Predictions of a model fitted to DFT.

C49-TiSi2 deposited on β-Ga2O3(100) by ML-r2SCAN with HSE06 band edges (remark: this method failed a lab check) → electron injection barrier 0.19 eV